Estimates for ideal, clean interfaces

When a film of inverse perovskite K3AuO(110) on cubic antiperovskite Sr3BiN(110) is calculated with ML-r2SCAN+rVV10, the work of separation is 1.41 J/m2.

We ran ML-r2SCAN+rVV10 on a film of trigonal Co2AlSi2(0001) on hexagonal WC(10-10) and found that its work of separation is 3.36 J/m2.